- barium manganese bismuth fluoride BaMnBiF (#129), (102) surface plane: ML-DFT (r2SCAN) surface energy 0.50 J m-2
- P-3m1 MgCl2 (0001)/P63/mmc K3Sb (10-10), fit 2: ML-r2SCAN+rVV10 with HSE06 band edges VBO (MgCl2 − K3Sb) -6.19 eV